Values estimated by a neural network for real and hypothetical materials

Task: estimate the ML-DFT (r2SCAN) result for La14YCr2SnRu5 [Amm2].
Answer: elastic modulus (E) 48.2 GPa

Q: What does ML-DFT (r2SCAN) give for La4Ti6Mn2Zn9Ga3 [R3m]?
A: The imaginary part of the interband dielectric function at 1.25 eV is 33.1.

Task: estimate the ML-DFT (r2SCAN) result for MgVSiO₄ [#91].
Answer: lowest energy among non-FM spin configurations, referenced to FM -298 meV per magnetic atom

Task: estimate the ML-DFT (r2SCAN) result for the Mo-Zn-Ir compound MoZnIr₂ [#123].
Answer: transverse sound velocity 2.90 km s⁻¹